## Fe5(SeO3)6Cl2 (P1)
ML-r²SCAN+U+rVV10 results
electron band mass: 23.7 m₀

## glassy In2O3-Al2O3-SnO2 (23 mol% SnO2 and 21.2 mol% Al2O3, balance In2O3)
ML-r²SCAN+rVV10 results
remark: a learned potential made the glass
mass density: 6.11 g cm⁻³